| Crystal | Functional | Electron barrier [eV] |
|---|---|---|
| Cu3Au(111)/LiAlO2(100) stack | ML-r²SCAN+rVV10 with HSE06 band edges | 2.71 |
| Cu(001)/LaOCl(001) stack | ML-r²SCAN+rVV10 with HSE06 band edges | 1.57 |
| Bi(0001)/Ta3N5(011) stack | ML-r²SCAN+rVV10 with HSE06 band edges | 0.05 |
| TiN(001)/CeO2(111) stack | ML-r²SCAN+rVV10 with HSE06 band edges | 0.72 |
| CuZn(110)/KCl(110) stack | ML-r²SCAN+rVV10 with HSE06 band edges | 2.99 |
| Rh(001)/LaPO4(010) stack | ML-r²SCAN+rVV10 with HSE06 band edges | 4.00 |
| Ta(110) on MoO3(100) (molybdite structure) | ML-r²SCAN+rVV10 with HSE06 band edges | 0.34 |
| Nb(110) on YF3(001) (β-YF3 structure) | ML-r²SCAN+rVV10 with HSE06 band edges | 3.41 |
| Al(111)/Li2SiO3(100) stack | ML-r²SCAN+rVV10 with HSE06 band edges | 2.48 |
| Zr(0001)/CaO(110) stack | ML-r²SCAN+rVV10 with HSE06 band edges | 1.21 |
| Pt(001)/brookite-type TiO2(001) stack | ML-r²SCAN+rVV10 with HSE06 band edges | 1.12 |
| CuAu(101)/SrO-terminated SrTiO3(001) stack | ML-r²SCAN+rVV10 with HSE06 band edges | 1.51 |
| Zr(0001)/corundum-type Al2O3(0001) stack | ML-r²SCAN+rVV10 with HSE06 band edges | 3.86 |
| Rh(001) on LiYF4(112) (scheelite structure) | ML-r²SCAN+rVV10 with HSE06 band edges | 4.52 |
| Pt3Sn(111)/YTaO4(−111) stack | ML-r²SCAN+rVV10 with HSE06 band edges | 2.32 |
| Ir(001)/Al2SiO5(101) stack | ML-r²SCAN+rVV10 with HSE06 band edges | 3.41 |